Compound	Symmetry	Case	Functional	Remark	Result
Ba2TiSe2S2	P21/c	interstitial S, in the growth that favours it most	ML-r2SCAN with HSE06 band edges	further charges may be stable	formation energy for EF in the middle of the band gap 0.71 eV
SrSnTe2	C2/m	N interstitial	an ML model of the study of a defect (r2SCAN+rVV10, against HSE06's band edges)	further charges may be stable	E_form (mid-gap Fermi level, growth conditions favoring the defect) 2.73 eV
ordered Sn0.25Ge0.75O2	Immm	Zn-on-Sn substitution	an ML model of the study of a defect (r2SCAN, against HSE06's band edges, with one trapped carrier's self-interaction removed)	further charges may be stable	E_form (mid-gap Fermi level, growth conditions favoring the defect) 2.06 eV
ZnTiN2	Pna21	Pb on Ti's site	an ML model of the study of a defect (r2SCAN, against HSE06's band edges)	further charges may be stable	E_form (mid-gap Fermi level, growth conditions favoring the defect) 2.21 eV
K2TiSe3	Cmc2_1	Sn-on-Se substitution, under the most favorable growth conditions for the defect	ML-r2SCAN+rVV10 with HSE06 band edges	further charges may be stable	formation energy for EF in the middle of the band gap 2.07 eV
Si5O(PO4)6	R-3	As-on-O substitution, under the most favorable growth conditions for the defect	ML-r2SCAN with HSE06 band edges	further charges may be stable	formation energy for EF in the middle of the band gap 3.78 eV
ordered GaSb0.75As0.25	I-42m	H interstitial	an ML model of the study of a defect (r2SCAN+rVV10, against HSE06's band edges)	further charges may be stable	E_form (mid-gap Fermi level, growth conditions favoring the defect) 1.99 eV
ordered Mg0.5Cd0.5Se	P-4m2	Na-on-Cd substitution	an ML model of the study of a defect (r2SCAN+rVV10, against HSE06's band edges, with one trapped carrier's self-interaction removed)	further charges may be stable	E_form (mid-gap Fermi level, growth conditions favoring the defect) 0.63 eV
Ga2S3	P6_1	Te-on-S substitution, under the most favorable growth conditions for the defect	ML-r2SCAN with HSE06 band edges	further charges may be stable	formation energy for EF in the middle of the band gap 0.33 eV
ZrRuSe	F-43m	Ca-on-Ru substitution, under the most favorable growth conditions for the defect	ML-r2SCAN+rVV10 with HSE06 band edges	further charges may be stable	formation energy for EF in the middle of the band gap 3.42 eV
MgHgSn2As4	I-4	Mn-on-Mg substitution, under the most favorable growth conditions for the defect	ML-r2SCAN+rVV10 with HSE06 band edges	further charges may be stable	formation energy for EF in the middle of the band gap 0.11 eV
B3N3H2	Pmmn	C-on-N substitution, under the most favorable growth conditions for the defect	ML-r2SCAN with HSE06 band edges	further charges may be stable	formation energy for EF in the middle of the band gap 1.30 eV
Mg2Ni3O8	C2/m	Bi-on-Ni substitution	an ML model of the study of a defect (r2SCAN, against HSE06's band edges)	further charges may be stable	E_form (mid-gap Fermi level, growth conditions favoring the defect) 1.27 eV
SbInS3	P21/m	Sb vacancy, in the growth that favours it most	ML-r2SCAN+rVV10 with HSE06 band edges	further charges may be stable	formation energy for EF in the middle of the band gap 0.70 eV
La2Te2S	I41md	F on Te's site, in the growth that favours it most	ML-r2SCAN+rVV10 with HSE06 band edges	further charges may be stable	formation energy for EF in the middle of the band gap 0.44 eV
Cu4SnP10	R3m	S-on-P substitution, under the most favorable growth conditions for the defect	ML-r2SCAN with HSE06 band edges	further charges may be stable	formation energy for EF in the middle of the band gap 0.62 eV